formula	symmetry	theory	result
Ba2YAlTe5	Cmc21	ML-DFT (r2SCAN)	high-frequency relative permittivity 6.8
monoclinic Ba2CuP2O8	C2/m	ML-hybrid DFT (HSE06)	high-frequency relative permittivity 2.7
orthorhombic Hf2BiCsS6	Pnma	ML-hybrid DFT (HSE06)	high-frequency relative permittivity 6.2
monoclinic WHf2O7	P2_1	ML-DFT (r2SCAN)	electronic part of the relative permittivity at the r²SCAN level 4.8
Ba2CoNb2O8	C2/c	ML-r2SCAN+U and HSE06	high-frequency relative permittivity 4.0
YbLuBi2Cl2O5	P41	ML-DFT (r2SCAN)	high-frequency relative permittivity 4.8
monoclinic ordered K0.5Na1.5CuP	Pm	ML-DFT (r2SCAN)	electronic part of the relative permittivity at the r²SCAN level 7.6
triclinic HgCdZnMgRaSe5	P-1	ML-r2SCAN and r2SCAN+rVV10	high-frequency relative permittivity 6.1
tetragonal AlAgGeTe4	I-4	ML-DFT (r2SCAN)	electronic part of the relative permittivity at the r²SCAN level 10
triclinic O2GeF5	P1	ML-hybrid DFT (HSE06)	high-frequency relative permittivity 2.3
trigonal ZrAgKF6	P312	ML-hybrid DFT (HSE06)	high-frequency relative permittivity 2.0
RbKEr4Ta2W4O24	P21	ML-PBE0	high-frequency relative permittivity 3.6